Learned estimates of DFT results for known or invented materials (not calculations).

Tl3Na4H9F16 (R3, no. 146) / ML-DFT-r2SCAN / predicted bandgap: 5.45 eV